Predictions of a model fitted to DFT for possibly hypothetical materials (not simulated directly).

[ML-r2SCAN meta-GGA] Pt3Lu gate on a-SiO2 (remark: a learned potential made the glass; this method failed a lab check): effective work function = 4.43 eV
[ML-RPBE] (100) monoclinic Ti5VBi3 surface (C2/m): adsorption energy of COOH by RPBE = -1.89 eV
[ML-r2SCAN meta-GGA] orthorhombic Sc3AlN (Cmmm), interchange of one Sc atom and one Al atom, charge: 0: energy to exchange two nearby atoms = 4.00 eV
[ML-r2SCAN with HSE06 band edges] cubic calcium oxide (Fm-3m), substitutional La on the Ca site (remark: further charges may be stable): transition level above valence band (+1/0) = 5.31 eV
[ML-r2SCAN with HSE06 band edges] CaAu5/Si (111) Schottky junction, with Y segregated at the interface (remark: this method failed a lab check): electron barrier = 0.49 eV
[ML-HSE06 hybrid DFT] rhombohedral Ca13Pb6F43 (R3): predicted band gap = 0.91 eV
[ML-r2SCAN meta-GGA] Sc2Te2Se (C2/c), (041) surface, from the bulk band edges: ionization energy = 5.12 eV
[ML-r2SCAN meta-GGA] orthorhombic TaRuSi (Ima2), interchange of one Ru atom and one Ta atom, charge: 0: energy to exchange two nearby atoms = 0.92 eV
[ML-r2SCAN+rVV10, from the Fermi surface] orthorhombic AlNiZn2 (Amm2): mean plasma frequency = 6.54 eV
[ML-r2SCAN+rVV10] tetragonal Sc6Al9In5Sb20 (P-42m), neutral vacant Al site, Al-rich growth conditions: formation energy = 1.59 eV
[ML-r2SCAN meta-GGA] monoclinic Sc6Ti6ON10 (C2/m), neutral vacant O site, O-rich growth conditions: formation energy = 5.59 eV
[ML-r2SCAN+rVV10] cubic AuZn (110) grown on cubic Rb2S (111) (remark: this method failed a lab check): work of separation = 0.44 J/m²
[ML-r2SCAN meta-GGA] orthorhombic Mo12PtGe3 (Pmmm): plasma frequency = 3.71 eV
[ML-r2SCAN with HSE06 band edges] YCu5/H-terminated diamond (110) Schottky junction (remark: this method failed a lab check): electron barrier = 4.32 eV
[an ML model of the study of adsorption in HSE06 (starting from r2SCAN's structures)] Ta7BiP (Pmmm), (010) surface: adsorption energy of O by HSE06 = -2.52 eV
[ML-r2SCAN meta-GGA] tetragonal LaAsOSe2 (P4/nmm) (remark: without LO-TO splitting): highest zone-center phonon = 485 cm⁻¹
[ML-r2SCAN meta-GGA] Ti3Os gate on a-HfSiO4, with 4.5 O/nm² at the interface (remark: a learned potential made the glass): unrelaxed work of separation = 2.55 J/m²
[ML-r2SCAN+rVV10] amorphous 25.6Ta2O5–24.8La2O3–49.6SiO2 (mol%) (remark: a learned potential made the glass): formation energy = -3.29 eV/atom
[ML-r2SCAN meta-GGA] MoN/AlP (110) Schottky junction: interface energy = -2.49 J/m²
[ML-r2SCAN+rVV10] monoclinic HfS3 (001) grown on tetragonal ZnSnAs2 (110) (remark: this method failed a lab check): work of separation = 0.26 J/m²
[ML-HSE06 hybrid DFT] Na3V5O14 (P-1): predicted band gap = 3.51 eV
[ML-RPBE] (0001) hexagonal CoNb3S6 surface (P6322): adsorption energy of CO by RPBE = -1.36 eV
[ML-HSE06 hybrid DFT] monoclinic Mg5Mo2N6Cl6F16 (Cc): predicted band gap = 2.95 eV
[ML-r2SCAN+rVV10] V (110) bonded to LaPO4 (001) (remark: this method failed a lab check): work of separation = 1.47 J/m²